Calculated results with some random noise added

approximate HSE06 predicts that one La atom in place of a host Zr atom immediately neighbouring N substituting for O in zircon, ZrSiO4 (remark: La_Zr–N_O(+5) may not be converged; the host may rearrange around La_Zr–N_O(+5); N_O(+5) can rearrange into a lower defect; N_O(+5) may not be converged; the host may rearrange around N_O(+5)) has a pair binding energy (La_Zr(0) + N_O(+5) → La_Zr–N_O(+5)) of 1.17 eV.